Machine-learning estimates, not calculations

Ru(10-10) [P63/mmc]/InI(010) [Cmcm] by ML-estimated r2SCAN+rVV10 (remark: this method failed a lab check: work of separation) => work of separation (WoS) 1.67 J/m2
YH2(110) [Fm-3m]/Ta2Te3(20-1) [C2/m] by ML-estimated r2SCAN+rVV10 => work of separation (WoS) 1.24 J/m2